crystal	space group	functional	R(633 nm) [%]
CaPdAl4	Pmma	ML-DFT (r2SCAN)	62.3